# Approximate values from a learned model for known or invented materials

When PbSnxTi1−xO3 (x = 0.25)/KNbO3 (substrate: BaZrO3(001)) is calculated with an ML model of a dielectric-dependent hybrid + SOC (remark: this method failed a lab check), the CBM of KNbO3 relative to PbSn0.25Ti0.75O3 is -0.30 eV.

When Ni_Cu in CuFSSr in P4/nmm (at the defect's most favorable μ limit) is calculated with ML-r²SCAN with HSE06 band edges (remark: further charges may be stable), the formation energy (EF = Eg/2) is 0.72 eV.

When S7Sb4Sr(010) surface in Pmn2_1 is calculated with ML-r2SCAN, the VBM depth below vacuum is 5.73 eV.

We ran ML-r²SCAN+rVV10 with HSE06 band edges on P63/mmc Zr(10-10) on P4/nmm PrOCl(001) (remark: this method failed a lab check; 4f levels left out) and found that its n-type Schottky barrier is 1.35 eV.

We ran ML-r²SCAN+rVV10 on I3NTi3 in P2_1/m and found that its formation energy from the elements is -1.08 eV atom⁻¹.

When Al0.125Ga0.875N/Cd0.1875Zn0.8125O on GaN(0001) is calculated with ML-HSE06 + SOC (remark: this method failed a lab check), the CBM of Cd0.1875Zn0.8125O relative to Al0.125Ga0.875N is -0.97 eV.

We ran ML-r²SCAN+rVV10 with HSE06 band edges on NiAl(110) on ZnAl2O4(001) (spinel structure) and found that its n-type Schottky barrier is 2.34 eV.

When amorphous Hf0.8Zr0.2O1.22N0.52 deposited on 4H-SiC is calculated with ML-r²SCAN with hybrid band edges (remark: a learned potential made the glass; this method failed a lab check), the electron injection barrier is 0.04 eV.

We ran ML-r²SCAN+rVV10 on the (10-1) surface of VCrB2 in P21/m and found that its γ_surf is 3.75 J m⁻².

When amorphous Zn72W19S9 oxide is calculated with ML-r²SCAN+rVV10 (remark: a learned potential made the glass), the energy of formation ΔEf is -1.86 eV atom⁻¹.

We ran ML-r2SCAN on IrLaSb2(130) surface in Cmmm and found that its work function Φ is 3.87 eV.

When F3In2O9P3 in P6_3/m is calculated with ML-HSE06, the predicted energy band gap is 6.30 eV.